Surrogate-model predictions

- NiAl(110) in contact with Zr-ended orthorhombic perovskite-type SrZrO3(010): ML-estimated r2SCAN+rVV10 (remark: this method failed a lab check: a work of adhesion's change between two substrates) work of separation 1.3 J/m²
- hexagonal AuSn(10-11) on top of rhombohedral AgScO2(01-12): ML-estimated r2SCAN+rVV10 (remark: this method failed a lab check: work of separation) work of separation 0.9 J/m²
- cubic Cu2O(110) on top of tetragonal CuInSe2(110): ML-estimated r2SCAN+rVV10 work of separation 1.3 J/m²
- orthorhombic ZrO2(100) on top of orthorhombic CsCuO(100): ML-estimated r2SCAN+rVV10 work of separation 1.1 J/m²
- tetragonal Pr2O2Te(103) on top of cubic Ge(110): ML-estimated r2SCAN+rVV10 work of separation 0.9 J/m²
- Pnma IrSi(101) on P63/mmc Nb2AlC(0001): ML-estimated r2SCAN+rVV10 work of separation 4.9 J/m²
- Pm-3n W(110) on Ia-3 Ho2O3(110): ML-estimated r2SCAN+rVV10 (remark: this method failed a lab check: work of separation) work of separation 2.5 J/m²
- trigonal AgScSe2(10-10) on top of orthorhombic LaAsTe(001): ML-estimated r2SCAN+rVV10 work of separation 0.7 J/m²
- cubic LaCd(110) on top of hexagonal GaN(11-20): ML-estimated r2SCAN+rVV10 (remark: this method failed a lab check: work of separation) work of separation 2 J/m²
- orthorhombic ZnGeN2(100) on top of cubic Na2O(111): ML-estimated r2SCAN+rVV10 work of separation 1.1 J/m²
- Sr(111) on WSi-ended W5Si3(110) (W5Si3 structure): ML-estimated r2SCAN+rVV10 (remark: this method has passed no lab check, and failed one on pairs that react) work of separation 2.1 J/m²
- orthorhombic Ag2SO4(011) on top of trigonal Ge3N4(10-10): ML-estimated r2SCAN+rVV10 work of separation 1.7 J/m²
- hexagonal Pt2Ge(11-21) on top of rhombohedral Ba3V2O8(0001): ML-estimated r2SCAN+rVV10 (remark: this method failed a lab check: work of separation) work of separation 0.7 J/m²
- GaSe(0001) [P63/mmc] on top of orthorhombic Ta3N5(001): ML-estimated r2SCAN+rVV10 work of separation 0.4 J/m²
- Zr(0001) in contact with α-MoB-type MoB(110): ML-estimated r2SCAN+rVV10 (remark: this method has passed no lab check, and failed one on pairs that react) work of separation 4.4 J/m²
- tetragonal TiAl(001) on top of trigonal Ta2C(01-11): ML-estimated r2SCAN+rVV10 work of separation 4.3 J/m²